Estimates, from a fitted model

Columns: ML-estimated rigidity modulus [gigapascals]; ML-estimated θ_D [kelvins]; ML-estimated bulk modulus [gigapascals]; ML-estimated linear thermal expansion coefficient [ppm/K]
Si0.08H0.92, 2.0 190 2.47 37.6
Ta2CuGe4, 90 380 157 10.6
Er3Pt2, 28 180 99 12.3
Mo0.7Mn0.3, 90 400 233 8.9
V2FeC, 110 580 217 9.1
Cd2Hf7O16, 80 420 184 7.4
Ca2AlCu9, 41 330 92 16.6
Tb4Ga8Ge15, 40 290 73 13.8
Ge2ReN, 100 400 186 8.2
AlAg3F6, 19 250 67 19.2
Sr2N3 (I-43d), 32 340 63 18.8
ZnTiNi2As2, 53 330 122 12.3
Ca3Yb2O5Cl2, 43 360 81 12.4
BaWO3, 90 410 189 8.6
Cu3Sb (tricopper antimonide), 35 260 101 19.5
Mo0.85Ta0.15C0.99, 220 710 345 5.7
BaDy2Al2O7 (I4/mmm), 100 530 167 9.1
Mg2Si0.49Sn0.5Bi0.006Sb0.004 (Fm-3m), 40 430 48.1 14.4
Bi2Rh2C7O11, 15 240 25.6 16.8
Nd2YO, 35 240 62 12.2
ZrTa2, 34 180 143 6.0
MgMn2, 50 410 84 17.4
Zr9Ti6Al3C3N7, 130 590 185 7.8
SrLiF3, 47 470 79 26.3